# Predictions of a model fitted to DFT for materials that may not exist (not first-principles results)

When cubic TiN(100) deposited on orthorhombic MgTi$_{2}$O$_{5}$(001) is calculated with ML-r2SCAN+rVV10 (remark: this method failed a lab check), the work per unit area to separate the interface into two free surfaces is 1.31 J m-2.